The (100) surface plane of lanthanum sulfide (La2S3) (space group Pbcn) was studied in ML-DFT-r2SCAN, where its E_vac − E_VBM equals 5.8 eV.
The (110) surface plane of sodium zinc oxide (Na2ZnO2) (space group I4/mmm) was studied in ML-DFT-r2SCAN, where its E_vac − E_VBM equals 4.7 eV.
Within ML-r²SCAN+rVV10, the (010) surface plane of calcium zinc sulfide (CaZn4S5) (space group Cc) is found to have an E_vac − E_VBM of 5.9 eV.
Within ML-r²SCAN+rVV10, the Ag2 Mg1 Se4 Si1 (010) surface (space group Pmn21) is found to have an E_vac − E_VBM of 5.5 eV.